Approximate values from a learned model for real and hypothetical materials (not calculations):

At the ML-r2SCAN+rVV10 with HSE06 band edges level, the 4H SiC(11-20)/GaSe(0001) (P63/mmc) heterojunction shows a valence band offset (film relative to the substrate) of -0.45 eV.
At the ML-r²SCAN level, the (110) surface of Cs8O (I4/m) shows a surface formation energy of 0.04 J/m^2.
According to ML-r²SCAN, Tl in Cu at 850 K has a Gibbs energy of GB segregation of -0.72 eV.
At the ML-r²SCAN level, InAl7As8 (#216) shows a bulk modulus of 74 GPa.
According to ML-GW (G0W0 from r2SCAN), Mg2VNiF12 (#4) has a predicted energy gap of 3.50 eV.
At the ML-r2SCAN+rVV10 with HSE06 band edges level, R-3m PdCoO2(01-12) on P-3m1 CaHg2N2(0001) (remark: this method failed a lab check) shows an electron Schottky barrier of -0.10 eV.
According to ML-HSE06 on a learned potential's paths, Ti diffusing interstitially in TiZrO4 (#119) (ion charge: 4, path: the easiest) has a migration barrier of 1.60 eV.
At the ML-RPBE level, Mn3Al2Si4 (0 0 1) (#5) shows an E_ads of CH3 (RPBE) of 0.46 eV.